Surrogate-model predictions

formula, symmetry, case, functional, result
HfZrO4, Pc, "Na_Hf-K_i complex, an ordered alloy", ML-estimated HSE06, binding energy when E_F lies at the host's own trapped hole's level 0.23 eV
monoclinic ZrO2, -, complex of Ba in place of one Zr atom and a Sc_Zr substitution, ML-estimated HSE06, energy gain upon Ba_Zr(+1) + Sc_Zr(-1) → Ba_Zr–Sc_Zr(0) 0.92 eV
cubic InP, F-43m, I substituting for P beside I on the P site, ML-estimated HSE06, binding energy (positive if they attract) (between neutral defects) -0.03 eV
polar orthorhombic HfO2, Pca21, V_Hf-V_Hf pair, ML-estimated HSE06, pair binding energy at total charge -8 -1.44 eV